Estimates from a network trained on simulations for known or invented materials (not calculations).

[ML-r2SCAN+rVV10 with HSE06 band edges] Na(110)–YPO4(100) interface: electron barrier = 2.17 eV
[ML-r2SCAN+rVV10 with HSE06 band edges] RuAl(110) on KTaO3(110) (cubic perovskite structure): electron barrier = -0.21 eV
[ML-r2SCAN+rVV10 with HSE06 band edges] CuZn(110)–LiCl(110) interface: electron barrier = 4.11 eV
[ML-r2SCAN+rVV10 with HSE06 band edges] Ni(001) on Nb2O5(111) (B-type pentoxide structure): electron barrier = 0.56 eV
[ML-r2SCAN+rVV10 with HSE06 band edges] TiN(001)–BiOCl(001) interface: electron barrier = -0.43 eV
[ML-r2SCAN+rVV10 with HSE06 band edges] Fe(110)–MgTiO3(0001) interface: electron barrier = 1.05 eV
[ML-r2SCAN+rVV10 with HSE06 band edges] Fe(110)–LaInO3(100) interface: electron barrier = 1.01 eV
[ML-r2SCAN+rVV10 with HSE06 band edges] Na(110) on TiO2-ended SrTiO3(001) (cubic perovskite structure): electron barrier = -0.21 eV
[ML-r2SCAN+rVV10 with HSE06 band edges] Ni(111)–diamond-structured C(111) interface: electron barrier = 3.97 eV
[ML-r2SCAN+rVV10 with HSE06 band edges] AgMg(110)–YVO4(100) interface: electron barrier = 0.28 eV
[ML-r2SCAN+rVV10 with HSE06 band edges] Ti(0001)–TiO2-terminated SrTiO3(001) interface: electron barrier = -0.01 eV
[ML-r2SCAN+rVV10 with HSE06 band edges] Mo(110)–WO3(001) interface: electron barrier = 0.07 eV